Machine-learning estimates, not calculations

Calculations on P63/mmc Be(10-10) on Pm-3m Sc3InN(100) with ML-estimated r²SCAN+rVV10 yield a W_sep of 2.62 J/m2.
With ML-estimated r²SCAN+rVV10, we obtain for P63/mmc CuAlO2(10-10) on Pnma CaZrO3(010) a W_sep of 1.06 J/m2.